Estimated by a model fitted to DFT

ML-predicted HSE06 predicts that a complex of bromine at a carbon site and a Si_C substitution in 4H-SiC has a binding energy for Br_C(+1) + Si_C(0) → Br_C–Si_C(+1) of 0.02 eV.
ML-predicted HSE06 gives strontium substituting for gallium paired with zirconium replacing a gallium atom in β-Ga2O3 a binding energy in the neutral charge state of 3.8 eV.
ML-predicted HSE06 gives O on the Si sublattice directly beside interstitial Cu in silicon a binding energy for O_Si(0) + Cu_i(0) → O_Si–Cu_i(0) of 1.51 eV.
estimated HSE06 gives interstitial Be next to interstitial Cu in HfO2 (space group Pca21) a charge-conserving binding energy for Be_i(0) + Cu_i(-1) → Be_i–Cu_i(-1) of 0.7 eV.